# Surrogate-model predictions for known or invented materials (not first-principles results)

Within ML-HSE06, Al_Mg in magnesium scandium sulfide thiospinel (remark: further charges may be stable) is found to have a donor level (+/0) above Ev of 2.63 eV.
Within ML-LDA, Yb3GdMn in P1 is found to have a shear modulus of elasticity of 18.9 GPa.
CdPt₂S₃ in I4̄m2, no. 119 was studied in ML-r2SCAN, quasi-harmonic to first order, where its αV/3 at 300 K (r2SCAN) equals 4.1 ppm/°C.
The (001) surface plane of Pd(SiO₃)₂ in P2₁/c, no. 14 (from the bulk band edges) was studied in ML-r²SCAN, where its valence band maximum below the vacuum level equals 8.43 eV.
BaSn2(OH)6 in P-1 was studied in ML-r²SCAN, where its hole effective mass equals 1.79 mₑ.
Within ML-r²SCAN, the (111) surface plane of RbBaYMoO₆ in P4₂/mmc, no. 131 is found to have an E_surf of 1.04 J/m^2.
a-Si₀.₈₈Al₀.₀₉Mg₀.₀₃Ox was studied in ML-r²SCAN (remark: a learned potential made the glass), where its formation energy per atom equals -2.92 eV/atom.
The (103) surface of HfRh2Al5 in I4/mmm was studied in ML-r²SCAN, where its E_surf equals 1.93 J/m^2.